Machine-learning estimates, not calculations

Formula  Space group  Case  Functional  Result
wurtzite GaN  -  selenium in place of one nitrogen atom paired with an Y_Ga substitution  estimated HSE06  defect-pair binding energy for Se_N(+1) + Y_Ga(0) → Se_N–Y_Ga(+1) -0.18 eV
bixbyite In2O3  Ia-3  copper substituting for indium next to tin in place of one indium atom  surrogate HSE06  binding energy (Fermi level at mid-gap) 0.45 eV
β-Ga2O3  -  Se-on-O substitution adjacent to the Fe-on-Ga substitution  ML-estimated HSE06  binding energy (positive if they attract) (Fe_Ga(0) + Se_O(+4) → Fe_Ga–Se_O(+4)) 0.21 eV
α-quartz SiO2  -  B on Si's site next to Li on Si's site  ML-predicted HSE06  fixed-charge binding energy (q = -1) 1.86 eV
silicon  -  first-neighbour pair formed by a single O interstitial and an extra Cl atom between lattice sites  ML-estimated HSE06  pair binding energy for a Fermi level at the valence band's top 0.72 eV
zinc-blende AlAs  -  extra, interstitial N atom paired with an extra, interstitial N atom  ML-HSE06  pair binding energy at total charge +2 1.5 eV
zinc-blende InP  -  C on In's site next to C on P's site  ML-HSE06  binding energy (positive if they attract) (C_In(+1) + C_P(-1) → C_In–C_P(0)) 0.75 eV
cassiterite (SnO2)  -  substitutional Fe on the Sn site directly beside a single H interstitial  surrogate HSE06  binding energy evaluated at the valence band's top -0.47 eV
4H-SiC  -  complex of Ag occupying one Si site and substitutional Ti on the Si site at nearest-neighbour separation  ML-estimated HSE06  binding energy with pair and constituents neutral 0.14 eV
Hf0.5Zr0.5O2 in hafnia's polar orthorhombic form, with Hf and Zr in alternate (001) planes  -  1NN complex of Na on the Zr sublattice with one Y atom in place of a host Hf atom  surrogate HSE06  complex binding energy, Na_Zr(-1) + Y_Hf(-1) → Na_Zr–Y_Hf(-2) 0.09 eV
InGaZnO4  P2/m  nearest-neighbour pair of one Zr atom in place of a host In atom and substitutional P on the Ga site, an ordered alloy  estimated HSE06  binding energy (positive if they attract) (between neutral defects) 0.19 eV
bulk 2H-MoS2  -  Ga-on-Mo substitution next to O at a site normally held by S  surrogate HSE06  binding energy when E_F lies at the valence band's top 0.31 eV
rhombohedral LaAlO3  -  Cu_Al substitution paired with a carbon interstitial  ML-predicted HSE06  energy gain upon Cu_Al(-1) + C_i(+1) → Cu_Al–C_i(0) 1.28 eV
h-BN  P63/mmc  complex of rhenium at a boron site and substitutional tin on the boron sublattice  ML-HSE06  binding energy (positive if they attract) (Re_B(+1) + Sn_B(+1) → Re_B–Sn_B(+2)) -0.41 eV
zinc-blende GaAs  -  1NN complex of a single Ta atom replacing Ga with Se at a site normally held by As  ML-estimated HSE06  energy lowering upon pairing, Se_As(+1) + Ta_Ga(+1) → Se_As–Ta_Ga(+2) -0.25 eV
corundum (Al2O3)  -  Be_Al-Li_Al pair  ML-estimated HSE06  stabilization energy of the pair in Be_Al(0) + Li_Al(0) → Be_Al–Li_Al(0) 0.93 eV
monoclinic HfO2  -  C_i interstitial next to a F_i interstitial  ML-predicted HSE06  binding energy (attraction positive) for C_i(0) + F_i(-1) → C_i–F_i(-1) 0.72 eV
wurtzite ZnO  P63mc  P on Zn's site next to interstitial H  ML-estimated HSE06  Fermi-level-dependent binding energy at mid-gap -0.9 eV
wurtzite AlN  -  complex of arsenic replacing a nitrogen atom and an extra, interstitial lithium atom  ML-predicted HSE06  binding energy of the complex formed via As_N(+3) + Li_i(+1) → As_N–Li_i(+4) -0.9 eV
hexagonal La2O3  -  nearest-neighbor pair of a V_La vacancy and substitutional Mg on the La sublattice  ML-HSE06  E_B (neutral) -0.21 eV
diamond  -  Sb_C-Co_i pair  ML-HSE06  binding energy (positive if they attract) (Sb_C(+1) + Co_i(0) → Sb_C–Co_i(+1)) 0.14 eV
MgO  Fm-3m  Nb-on-Mg substitution paired with the N_O substitutional defect at nearest-neighbour distance  estimated HSE06  energy released by the reaction N_O(-1) + Nb_Mg(0) → N_O–Nb_Mg(-1) 0.51 eV
monoclinic ZrO2  -  O interstitial beside a Cu_i interstitial  ML-estimated HSE06  association energy for Cu_i(+2) + O_i(0) → Cu_i–O_i(+2) 0.22 eV
sinoite (Si2N2O)  -  C in place of one N atom paired with W replacing a Si atom  surrogate HSE06  Fermi-level-dependent binding energy at mid-gap 1.36 eV
zinc-blende GaP  -  Be on Ga's site next to Mo on Ga's site  estimated HSE06  defect-pair binding energy for Be_Ga(-1) + Mo_Ga(-1) → Be_Ga–Mo_Ga(-2) -0.27 eV
zinc-blende CdTe  -  Ti on the Cd site paired with an O interstitial  ML-predicted HSE06  charge-neutral pair binding energy 0.33 eV
SiGe, ordered as zinc blende (the real alloy is random)  -  nearest-neighbor pair of substitutional Fe on the Si sublattice and a B_Ge substitution  ML-predicted HSE06  complex binding energy for total charge 0 0.44 eV
rutile GeO2  -  vacancy on the Ge site beside Te on the O site  estimated HSE06  stabilization energy of the pair in Te_O(+3) + v_Ge(0) → Te_O–v_Ge(+3) 7.46 eV
β-Si3N4  -  interstitial H as a nearest neighbour of a single K interstitial  ML-estimated HSE06  pair binding energy at total charge 0 1.24 eV
zinc-blende ZnSe  F-43m  C-on-Se substitution as a nearest neighbour of the Zn monovacancy  estimated HSE06  fixed-charge binding energy for C_Se(-1) + v_Zn(-2) → C_Se–v_Zn(-3) -0.83 eV
diamond-cubic Ge  -  Cu_i-Li_i complex  ML-estimated HSE06  binding energy (positive if they attract) (Fermi level at the valence band's top) -0.13 eV